formula, theory, remark, formation energy [eV/atom]
glassy 82.4ZnO–17.6Ta2O5 (mol%), ML-r2SCAN+rVV10, a learned potential made the glass, -2.21
glassy 62Bi2O3–38P2O5 (mol%), ML-r2SCAN+rVV10, a learned potential made the glass, -1.87
amorphous Si35Sn27Te38, ML-r2SCAN+rVV10, a learned potential made the glass, 0.03
glassy Si24Te40As21Se15, ML-r2SCAN+rVV10, a learned potential made the glass, -0.03
amorphous Hf71Ta21Al8 oxide, ML-r2SCAN+rVV10, a learned potential made the glass, -3.53
glassy Ge18P5Te77, ML-r2SCAN+rVV10, a learned potential made the glass, 0.10
glassy Zr0.51Si0.49O1.581N0.279, ML-r2SCAN+rVV10, a learned potential made the glass, -2.98
glassy 57.1TiO2–33TeO2–9.9Al2O3 (mol%), ML-r2SCAN+rVV10, a learned potential made the glass, -2.60
amorphous C59Si34N7 at 2.042 g/cm³, ML-r2SCAN+rVV10, a learned potential made the glass, 0.41
glassy 75.4Ta2O5–24.6TiO2 (mol%), ML-r2SCAN+rVV10, a learned potential made the glass, -3.06
glassy 25.7Al2O3–37.5ZrO2–13.2Nb2O5–23.6HfO2 (mol%), ML-r2SCAN+rVV10, a learned potential made the glass, -3.35
melt-quenched amorphous Co52Fe25B23, ML-r2SCAN, a learned potential made the glass, 0.00
glassy P57As4Se39, ML-r2SCAN+rVV10, a learned potential made the glass, 0.04
amorphous In61Y27Sn12 oxide, ML-r2SCAN+rVV10, a learned potential made the glass, -2.31
glassy Si41Ge27Te32, ML-r2SCAN+rVV10, a learned potential made the glass, 0.13
amorphous P14Ti66Se20, ML-r2SCAN+rVV10, a learned potential made the glass, -0.84
glassy Si20Se8Bi72, ML-r2SCAN+rVV10, a learned potential made the glass, 0.05
melt-quenched amorphous Ti78Al16B6, ML-r2SCAN, a learned potential made the glass, -0.09
glassy 33.1Lu2O3–64.9ZrO2–2Ta2O5 (mol%), ML-r2SCAN+rVV10, a learned potential made the glass, -3.72
melt-quenched amorphous W90Ta10, ML-r2SCAN, a learned potential made the glass, 0.37
glassy W56Fe16P13N15, ML-r2SCAN, a learned potential made the glass, 0.10
glassy As55Te28Se17, ML-r2SCAN+rVV10, a learned potential made the glass, 0.09
glassy 53.4WO3–41.9HfO2–4.7Al2O3 (mol%), ML-r2SCAN+rVV10, a learned potential made the glass, -2.80
amorphous La74Zn26 oxide, ML-r2SCAN+rVV10, a learned potential made the glass, -3.20